Output of a DFT surrogate (not simulated directly).

According to ML-r²SCAN+rVV10 with HSE06 band edges, P-6m2 GaSe(0001) on Pnma TcP3(100) has an E_v(film) - E_v(substrate) of -0.05 eV.

At the ML-r²SCAN+rVV10 with HSE06 band edges level, F-43m CdSe(110) on Pm-3m Ca3PN(110) shows an E_v(film) - E_v(substrate) of -1.47 eV.

At the ML-r²SCAN+rVV10 with HSE06 band edges level, SiS₂(010)/rhombohedral GeTe(11-20) shows an E_v(film) - E_v(substrate) of -2.22 eV.

According to ML-r²SCAN+rVV10 with HSE06 band edges, Fm-3m CaTe(100) on F-43m SiGe(110), fit 2 has an E_v(film) - E_v(substrate) of -0.92 eV.

At the ML-r²SCAN+rVV10 with HSE06 band edges level, TiNiSn(110)/Zn₂SnO₄(100) [spinel (110)] shows an E_v(film) - E_v(substrate) of 2.25 eV.

According to ML-r²SCAN+rVV10 with HSE06 band edges, PtS(110)/BaS(100) has an E_v(film) - E_v(substrate) of 1.01 eV.

According to ML-r²SCAN+rVV10 with HSE06 band edges, Ho₂O₃(100)/Ge(110) (remark: 4f levels left out) has an E_v(film) - E_v(substrate) of -3.51 eV.

At the ML-r²SCAN+rVV10 with HSE06 band edges level, La₂O₂S(0001)/NaMgF₃(010) shows an E_v(film) - E_v(substrate) of 3.82 eV.

At the ML-r²SCAN+rVV10 with HSE06 band edges level, Sr₂B₂O₅(101)/GaP(110) shows an E_v(film) - E_v(substrate) of -2.91 eV.

According to ML-r²SCAN+rVV10 with HSE06 band edges, Cmce Bi2TeO6(010) on P213 ZrOS(100), fit 2 has an E_v(film) - E_v(substrate) of -0.98 eV.

According to ML-r²SCAN+rVV10 with HSE06 band edges, Ag₂ZnSiS₄(010)/CuInSe₂(101) has an E_v(film) - E_v(substrate) of -0.99 eV.

According to ML-r²SCAN+rVV10 with HSE06 band edges, Na₂Te(110)/BaSnF₆(01-12), coincidence cell 2 has an E_v(film) - E_v(substrate) of 5.59 eV.

According to ML-r²SCAN+rVV10 with HSE06 band edges, Gd₂O₃(110)/SnO₂(110), coincidence cell 3 (remark: 4f levels left out) has an E_v(film) - E_v(substrate) of 0.89 eV.

At the ML-r²SCAN+rVV10 with HSE06 band edges level, tetragonal HfO₂(100)/Sr₃P₂O₈(01-12) shows an E_v(film) - E_v(substrate) of 0.63 eV.

According to ML-r²SCAN+rVV10 with HSE06 band edges, RbBr(100)/NdSF(001) (remark: 4f levels left out) has an E_v(film) - E_v(substrate) of -0.73 eV.

At the ML-r²SCAN+rVV10 with HSE06 band edges level, C2/m SrBi2O4(100) on C2/m As2Te3(201) shows an E_v(film) - E_v(substrate) of -0.70 eV.

At the ML-r²SCAN+rVV10 with HSE06 band edges level, ZnTiO₃(0001)/SrO₂(001) shows an E_v(film) - E_v(substrate) of -0.65 eV.

At the ML-r²SCAN+rVV10 with HSE06 band edges level, Pm-3m SrTiO3(110) on Pnma LaLuO3(001) shows an E_v(film) - E_v(substrate) of -0.22 eV.

At the ML-r²SCAN+rVV10 with HSE06 band edges level, KCl(100)/MgWO₄(010) shows an E_v(film) - E_v(substrate) of -0.10 eV.

According to ML-r²SCAN+rVV10 with HSE06 band edges, CdBr₂(0001) [4H polytype]/Cu₂ZnSnS₄(100) has an E_v(film) - E_v(substrate) of -1.28 eV.

At the ML-r²SCAN+rVV10 with HSE06 band edges level, CaI₂(0001)/tetragonal HfO₂(100), coincidence cell 2 shows an E_v(film) - E_v(substrate) of 0.03 eV.

According to ML-r²SCAN+rVV10 with HSE06 band edges, InGaN₂(100) [wurtzite (11-20)]/TiO₂(100) (P4₂/mnm) has an E_v(film) - E_v(substrate) of 1.20 eV.

At the ML-r²SCAN+rVV10 with HSE06 band edges level, TiO₂(101) (I4₁/amd)/cubic PbTiO₃(110) shows an E_v(film) - E_v(substrate) of -1.04 eV.

At the ML-r²SCAN+rVV10 with HSE06 band edges level, InGaSb₂(100) [zincblende (110)]/Ga₂AsP(100) [zincblende (110)] shows an E_v(film) - E_v(substrate) of 0.50 eV.

According to ML-r²SCAN+rVV10 with HSE06 band edges, 4H SiC(10-10)/ZnGeN₂(120) has an E_v(film) - E_v(substrate) of 0.62 eV.

According to ML-r²SCAN+rVV10 with HSE06 band edges, Cs₂HgO₂(101)/SrS₂(112) has an E_v(film) - E_v(substrate) of -1.86 eV.

According to ML-r²SCAN+rVV10 with HSE06 band edges, LaSF(001)/GaAs(111)B has an E_v(film) - E_v(substrate) of -2.36 eV.

At the ML-r²SCAN+rVV10 with HSE06 band edges level, P42/nmc ZrO2(001) on P21/m HfS3(001) shows an E_v(film) - E_v(substrate) of -1.94 eV.

According to ML-r²SCAN+rVV10 with HSE06 band edges, F-43m CuCl(110) on P-421m BaTe3(001) has an E_v(film) - E_v(substrate) of 0.39 eV.

According to ML-r²SCAN+rVV10 with HSE06 band edges, C2/c Li3TaO4(001) on P-4m2 InGaAs2(100) [zincblende (110)], fit 2 has an E_v(film) - E_v(substrate) of -3.40 eV.

According to ML-r²SCAN+rVV10 with HSE06 band edges, CdTe(100)/InP(100) has an E_v(film) - E_v(substrate) of 0.20 eV.

According to ML-r²SCAN+rVV10 with HSE06 band edges, LaYO₃(110)/Ca₄Bi₂O(001) has an E_v(film) - E_v(substrate) of -3.90 eV.